Estimates for ideal, clean interfaces

surrogate r2SCAN+rVV10 predicts that P63/mcm Nb5N6(0001) on Fm-3m K2Se(111) (remark: this method failed a lab check: work of separation) has a work of separation (WoS) of 1.83 J/m².